{"formula": "Ba2Rh3Si", "sg": "R-3m", "xc": "ML-DFT-r2SCAN", "reflectance (650 nm) [%]": 54}
{"formula": "Al7S10", "sg": "R32", "xc": "ML-DFT-r2SCAN", "mean phonon frequency [cm-1]": 286}
{"formula": "Gd3TaTe7", "sg": "R-3c", "xc": "ML-r²SCAN shifted to the HSE06 gap", "Abbe number": 7}
{"formula": "YbCoMoO6", "sg": "P312", "xc": "ML-r²SCAN+U", "elastic constant (C13) [GPa]": 121}